Machine-learning estimates for known or invented materials (not calculations):

ML-r²SCAN gives Y6Ni2Os6Pt (space group Imm2) an imaginary part of the dielectric constant due to interband transitions at 1 eV of 40.5.

ML-r²SCAN predicts that GaTiSiMn (space group F4̄3m) has an imaginary part of the dielectric constant due to interband transitions at 1 eV of 33.1.

ML-r²SCAN gives Be₂InP (space group R3̄m) an imaginary part of the dielectric constant due to interband transitions at 1 eV of 14.4.

ML-r²SCAN predicts that Mn₂Be₆Si₃Pt (space group P6₃mc) has an imaginary part of the dielectric constant due to interband transitions at 1 eV of 23.6.

ML-r²SCAN predicts that Mg₃Pd₄Sn (space group R3̄m) has an imaginary part of the dielectric constant due to interband transitions at 1 eV of 15.1.

ML-r²SCAN gives Ba₁₄CaAl₇Ga₇C₂ (space group P4₁) an imaginary part of the dielectric constant due to interband transitions at 1 eV of 20.2.

ML-r²SCAN predicts that Mg₂Ta₉ (space group C2/m) has an imaginary part of the dielectric constant due to interband transitions at 1 eV of 49.6.

ML-r²SCAN predicts that CeIr₃B₂ (space group P6/mmm) has an imaginary part of the dielectric constant due to interband transitions at 1 eV of 27.1.

ML-r²SCAN predicts that Au₄MgGaBi₂ (space group P2/m) has an imaginary part of the dielectric constant due to interband transitions at 1 eV of 49.9.

ML-r²SCAN predicts that Ta₂Nb₃Mn₃ (space group Immm) has an imaginary part of the dielectric constant due to interband transitions at 1 eV of 31.5.

ML-r²SCAN predicts that Mg₃TaO₅ (space group I4̄m2) has an imaginary part of the dielectric constant due to interband transitions at 1 eV of 0.515.

ML-r²SCAN predicts that Li₂PdPtH₆ (space group R3̄) has an imaginary part of the dielectric constant due to interband transitions at 1 eV of 14.3.

ML-r²SCAN+rVV10 gives La₃CeMgTe₃As₂ (space group P1) an imaginary part of the dielectric constant due to interband transitions at 1 eV of 6.0.

ML-r²SCAN gives CaNi₂Pt (space group R3m) an imaginary part of the dielectric constant due to interband transitions at 1 eV of 33.8.

ML-r²SCAN predicts that HoRhSb (space group Cmc2₁) has an imaginary part of the dielectric constant due to interband transitions at 1 eV of 14.7.

ML-r²SCAN+rVV10 predicts that Ti₄In₃Ni₆Bi₃ (space group Cc) has an imaginary part of the dielectric constant due to interband transitions at 1 eV of 22.2.

ML-r²SCAN predicts that SrAg₅Si₂ (space group Immm) has an imaginary part of the dielectric constant due to interband transitions at 1 eV of 24.0.

ML-r²SCAN gives Sr3Y7AlNi2Pd8 (space group P4/nmm) an imaginary part of the dielectric constant due to interband transitions at 1 eV of 28.7.

ML-r²SCAN predicts that Ca2LaGe4 (space group Immm) has an imaginary part of the dielectric constant due to interband transitions at 1 eV of 21.4.

ML-r²SCAN predicts that Rh₂ZnGa (space group Pmma) has an imaginary part of the dielectric constant due to interband transitions at 1 eV of 16.4.

ML-r²SCAN predicts that SrMgBiPt₂ (space group Imm2) has an imaginary part of the dielectric constant due to interband transitions at 1 eV of 21.3.

ML-r²SCAN gives MgCo₄In (space group C2/m) an imaginary part of the dielectric constant due to interband transitions at 1 eV of 30.0.

ML-r²SCAN gives GeCd₁₂ (space group I4/mmm) an imaginary part of the dielectric constant due to interband transitions at 1 eV of 75.

ML-r²SCAN gives Ti₁₂Al₈Ag₂₀Pt₃Rh₂ (space group I4/mmm) an imaginary part of the dielectric constant due to interband transitions at 1 eV of 39.5.